## aluminum-bismuth-selenium glass (26 at.% Al, 26 at.% Bi and 48 at.% Se)
ML-r²SCAN+rVV10 results
remark: a learned potential made the glass
Young's modulus: 31.7 GPa

## iron-zirconium-cobalt glass (51 at.% Fe, 28 at.% Zr and 21 at.% Co)
ML-r²SCAN results
remark: a learned potential made the glass; the modulus is about 15% above a fully relaxed glass's
Young's modulus: 115 GPa

## cobalt-tantalum-phosphorus glass (68 at.% Co, 12 at.% Ta and 20 at.% P)
ML-r²SCAN results
remark: a learned potential made the glass; the modulus is about 15% above a fully relaxed glass's
Young's modulus: 178 GPa

## amorphous Si42Y26Mg26N6 oxynitride with 18% N
ML-r²SCAN+rVV10 results
remark: a learned potential made the glass
Young's modulus: 116 GPa

## Al36.4Zr5O46.9N11.7 glass
ML-r²SCAN+rVV10 results
remark: a learned potential made the glass
Young's modulus: 169 GPa

## Al11.3Ti9.9Hf9.5Si4.6O64.8 glass
ML-r²SCAN+rVV10 results
remark: a learned potential made the glass
Young's modulus: 128 GPa

## Nb15.7Ta12.9O71.4 glass
ML-r²SCAN+rVV10 results
remark: a learned potential made the glass
Young's modulus: 74 GPa

## arsenic-antimony-selenium glass (11 at.% As, 58 at.% Sb and 31 at.% Se)
ML-r²SCAN+rVV10 results
remark: a learned potential made the glass
Young's modulus: 27.2 GPa

## La23.1Mg10.1Hf7.3O59.4 glass
ML-r²SCAN+rVV10 results
remark: a learned potential made the glass
Young's modulus: 95 GPa

## germanium-selenium-sulfur glass (25 at.% Ge, 54 at.% Se and 21 at.% S)
ML-r²SCAN+rVV10 results
remark: a learned potential made the glass
Young's modulus: 12.8 GPa

## amorphous Ta61Nb23Ti16 oxide
ML-r²SCAN+rVV10 results
remark: a learned potential made the glass
Young's modulus: 88 GPa

## amorphous Sr57Al24B10Zr9 oxynitride with 42% N
ML-r²SCAN+rVV10 results
remark: a learned potential made the glass
Young's modulus: 68 GPa

## bismuth-tellurium-selenium glass (7 at.% Bi, 67 at.% Te and 26 at.% Se)
ML-r²SCAN+rVV10 results
remark: a learned potential made the glass
Young's modulus: 18.6 GPa

## aluminum-arsenic-selenium-sulfur glass (26 at.% Al, 20 at.% As, 45 at.% Se and 9 at.% S)
ML-r²SCAN+rVV10 results
remark: a learned potential made the glass
Young's modulus: 30.5 GPa

## gallium-indium-tellurium glass (14 at.% Ga, 13 at.% In and 73 at.% Te)
ML-r²SCAN+rVV10 results
remark: a learned potential made the glass
Young's modulus: 23.3 GPa

## amorphous Hf93Sn7 oxide
ML-r²SCAN+rVV10 results
remark: a learned potential made the glass
Young's modulus: 150 GPa

## tungsten-boron-phosphorus-nitrogen glass (43 at.% W, 10 at.% B, 8 at.% P and 39 at.% N)
ML-r²SCAN results
remark: a learned potential made the glass; the modulus is about 15% above a fully relaxed glass's
Young's modulus: 204 GPa

## tantalum-nickel-lanthanum glass (46 at.% Ta, 30 at.% Ni and 24 at.% La)
ML-r²SCAN results
remark: a learned potential made the glass; the modulus is about 15% above a fully relaxed glass's
Young's modulus: 64 GPa

## Si18K16.1Na14.6O51.3 glass
ML-r²SCAN+rVV10 results
remark: a learned potential made the glass
Young's modulus: 39.0 GPa

## B11.5Ba10.4Al10.4W6.1O61.6 glass
ML-r²SCAN+rVV10 results
remark: a learned potential made the glass
Young's modulus: 44.7 GPa

## Zn28.6Sn12.1Ga2.6O56.7 glass
ML-r²SCAN+rVV10 results
remark: a learned potential made the glass
Young's modulus: 108 GPa

## Hf26.5Sr21.7O5.7N46.1 glass
ML-r²SCAN+rVV10 results
remark: a learned potential made the glass
Young's modulus: 85 GPa

## Te26.2Sr8La2.2O63.6 glass
ML-r²SCAN+rVV10 results
remark: a learned potential made the glass
Young's modulus: 40.7 GPa

## amorphous Sn10Ge8P6Sc76
ML-r²SCAN+rVV10 results
remark: a learned potential made the glass
Young's modulus: 74 GPa

## Zr22.4La13.1O64.5 glass
ML-r²SCAN+rVV10 results
remark: a learned potential made the glass
Young's modulus: 111 GPa

## Si24.7Y10.5Al5.3O32.1N27.4 glass
ML-r²SCAN+rVV10 results
remark: a learned potential made the glass
Young's modulus: 141 GPa

## Ti18.2Lu9.4Hf7.3O65.1 glass
ML-r²SCAN+rVV10 results
remark: a learned potential made the glass
Young's modulus: 126 GPa

## amorphous Ca44Te24Ti32
ML-r²SCAN results
remark: a learned potential made the glass; the modulus is about 15% above a fully relaxed glass's
Young's modulus: 34.2 GPa

## barium-antimony-tellurium-selenium glass (23 at.% Ba, 15 at.% Sb, 22 at.% Te and 40 at.% Se)
ML-r²SCAN+rVV10 results
remark: a learned potential made the glass
Young's modulus: 23.5 GPa

## amorphous C72Ni24H4 at 2.041 g/cm³
ML-r²SCAN+rVV10 results
remark: a learned potential made the glass
Young's modulus: 174 GPa

## In18Sn16.2Ga2.6O63.2 glass
ML-r²SCAN+rVV10 results
remark: a learned potential made the glass
Young's modulus: 118 GPa

## Ga15.1Al14Nb7.7O63.1 glass
ML-r²SCAN+rVV10 results
remark: a learned potential made the glass
Young's modulus: 114 GPa